Machine-learning estimates, not calculations

crystal, theory, remark, ideal work of separation [J/m2]
Cmcm TaB(001) deposited on Pnma NiSi(111), ML-r²SCAN+rVV10, -, 4.4
Ir(111) on LaAlO3(10−10) (rhombohedral perovskite structure), ML-r²SCAN+rVV10, this method failed a lab check: a work of adhesion's change between two substrates, 1.3